Machine-learning estimates, not calculations

At the ML-r²SCAN+rVV10 level, a Ba$_{2}$ZrO$_{4}$(001)/cubic CdS(100) junction shows a work of separation per unit area of 0.9 J/m^2. At the ML-r²SCAN+rVV10 level, Pm-3m TmAu(100) on Cmcm La3TaO7(100) (remark: this method failed a lab check: work of separation) shows a work of separation per unit area of 1.4 J/m^2.